| formula | functional | remark | electron barrier from the first layer into the second [eV] |
|---|---|---|---|
| KNb0.75Sb0.25O3/LaGa0.5Sc0.5O3 on LSAT(001) | an ML model of a dielectric-dependent hybrid with spin–orbit coupling | this method failed a lab check | 3.61 |
| LaScO₃/BaSnO₃ heterojunction on a (001) BaTiO₃ substrate | an ML model of a dielectric-dependent hybrid with spin–orbit coupling | this method failed a lab check | -3.35 |
| La₀.₅Bi₀.₅ScO₃/Sr₀.₅Pb₀.₅SnO₃ heterojunction on a (001) SrSn₀.₅Ti₀.₅O₃ substrate | an ML model of a dielectric-dependent hybrid with spin–orbit coupling | this method failed a lab check | -0.80 |
| β-Ga₂O₃/β-Lu₁.₂₅La₀.₂₅Ga₀.₅O₃ heterojunction on a (2̄01) β-Al₁.₅Ga₀.₅O₃ substrate | an ML model of a dielectric-dependent hybrid with spin–orbit coupling | this method failed a lab check | 1.67 |
| LaAl₀.₂₅Sc₀.₇₅O₃/SrSnO₃ heterojunction on a (001) PbSnO₃ substrate | an ML model of a dielectric-dependent hybrid with spin–orbit coupling | this method failed a lab check | -2.64 |
| β-Al₀.₅Ga₁.₅O₃/β-Al₀.₅In₀.₂₅Ga₁.₂₅O₃ heterojunction on a (010) β-Al₀.₂₅Ga₁.₇₅O₃ substrate | an ML model of a dielectric-dependent hybrid with spin–orbit coupling | this method failed a lab check | -0.28 |
| Ba₀.₅Sr₀.₅ZrO₃/PbZrO₃ heterojunction on a (001) NdScO₃ substrate | an ML model of a dielectric-dependent hybrid with spin–orbit coupling | this method failed a lab check | -0.95 |
| KTaO₃/PbZr₀.₇₅Ti₀.₂₅O₃ heterojunction on a (001) BaZr₀.₇₅Sn₀.₂₅O₃ substrate | an ML model of a dielectric-dependent hybrid with spin–orbit coupling | this method failed a lab check | 0.46 |
| LaLuO₃/PbSnO₃ heterojunction on a (001) GdScO₃ substrate | an ML model of a dielectric-dependent hybrid with spin–orbit coupling | this method failed a lab check | -3.41 |
| β-AlIn0.25Ga0.75O3/β-Ga2O3 on β-Al0.25In0.25Ga1.5O3(−201) | an ML model of a dielectric-dependent hybrid with spin–orbit coupling | this method failed a lab check | -0.65 |
| SrHf₀.₇₅Ti₀.₂₅O₃/Ba₀.₅Sr₀.₅HfO₃ heterojunction on a (001) KNbO₃ substrate | an ML model of a dielectric-dependent hybrid with spin–orbit coupling | this method failed a lab check | 0.89 |
| NaTaO3/AgTa0.25Sb0.75O3 on KTaO3(001) | an ML model of a dielectric-dependent hybrid with spin–orbit coupling | this method failed a lab check | -1.46 |